Properties predicted by machine learning for known or invented materials

ML-HSE06 gives SrGeSeS in Pmm2 a predicted bandgap of 0.89 eV. ML-DD-r²SCANH with spin-orbit coupling predicts that Ca2MgSe3 in Cc has a predicted bandgap of 4.49 eV. ML-HSE06 gives Re2Se3Si in Cc, No. 9 a predicted bandgap of 1.18 eV. ML-HSE06 predicts that AgCo4Ni3Se8 in P42/mnm, No. 136 has a predicted bandgap of 0.00 eV.